These calculated values have been blurred a little, so none is exact

## HfO2, substitutional Nb on the Hf sublattice diffusing with a Hf vacancy carrying total charge -3, monoclinic
approximate r2SCAN results
migration barrier (along [0 0 1]): 3.09 eV

## HfZrO4 (Pc), F_O-Sc_Hf complex, an ordered alloy
approximate HSE06 results
defect-pair binding energy for F_O(0) + Sc_Hf(-1) → F_O–Sc_Hf(-1): -0.02 eV

## α-Al2O3, N on the O site next to a H atom at an interstitial site
approximate HSE06 results
+2/+1 level, VBM-referenced: 0.77 eV

## La2O3 (P-3m1), Au interstitial [+1], hexagonal
approximate r2SCAN results
hopping barrier for long-range diffusion (within the (0 0 1) plane): 0.54 eV

## BN, +1 state of the Li interstitial, hexagonal
approximate HSE06 results
migration enthalpy (within the (0 0 1) plane): 0.1 eV

## wurtzite GaN (P63mc), nearest-neighbor pair of Li at a Ga site and a Ca_Ga substitution
approximate HSE06 results
Fermi-level-dependent binding energy at the conduction band's bottom: -1.23 eV

## bulk 2H-WS2, interstitial In atom carrying total charge +1
approximate r2SCAN results
remark: r2SCAN's barrier changed by -0.28 eV from the smaller supercell to the larger, so it may not be converged in the cell's size
activation energy for migration (within the (0 0 1) plane): 1.25 eV

## InGaZnO4 (P2/m), single In vacancy as a nearest neighbour of the Zn-on-Ga substitution, an ordered alloy
approximate HSE06 results
remark: the host may rearrange around Zn_Ga–v_In(-1); Zn_Ga–v_In can rearrange into a lower defect; the host may rearrange around v_In(0)
binding energy of the complex formed via Zn_Ga(-1) + v_In(0) → Zn_Ga–v_In(-1): 0.52 eV

## m-ZrO2, Ta at a site normally held by Zr and a vacancy on the O sublattice on neighbouring sites
approximate HSE06 results
ε(+3/+2) measured down from the conduction band edge: 2.1 eV

## hafnon, HfSiO4, Al_Si substitution next to a boron atom occupying a silicon site
approximate HSE06 results
remark: Al_Si–B_Si can rearrange into a lower defect
binding energy for E_F pinned at the conduction band's bottom: -0.34 eV

## silicon, first-neighbour pair formed by Au substituting for Si and one Ga atom in place of a host Si atom
approximate HSE06 results
fixed-charge binding energy for Au_Si(-1) + Ga_Si(-1) → Au_Si–Ga_Si(-2): 0.18 eV

## CdTe (F-43m), N migration by the interstitial mechanism, zinc-blende, charge +1, unpaired electrons: 2
approximate r2SCAN results
migration barrier (in all three dimensions): 0.79 eV

## zinc-blende SiGe (F-43m), Sn replacing a Ge atom next to a vacancy on the Si site, an ordered alloy
approximate HSE06 results
-1/-2 thermodynamic level (from VBM): 0.57 eV

## GeO2, Si_i [0], α-quartz
approximate HSE06 results
remark: r2SCAN's barrier changed by +0.45 eV from the smaller supercell to the larger, so it may not be converged in the cell's size; In r2SCAN a form with the displaced host atom further from the guest, or the host further rearranged, lies up to 0.1 eV below the lowest compact form; At the highest saddle the closed shell isn't the lowest electronic state
migration barrier (in all three dimensions): 3.42 eV

## 4H-SiC, complex of an empty Si lattice site and the Si vacancy at nearest-neighbour separation
approximate HSE06 results
remark: v_Si–v_Si(-4) can rearrange into a lower defect; v_Si–v_Si(-4) may not be converged; v_Si(-4) may not be converged; v_Si can rearrange into a lower defect
binding energy (Fermi level at the conduction band's bottom): -2.48 eV

## TiO2 (P42/mnm), interstitially diffusing Cl in the +1 charge state, rutile
approximate HSE06 results
energy barrier for diffusion (excluding formation) (along [0 0 1]): 0.62 eV